ML-r²SCAN+rVV10 predicts that the (021) surface of Tl2GeTe3 [Pnma] has a valence band maximum below the vacuum level of 4.59 eV.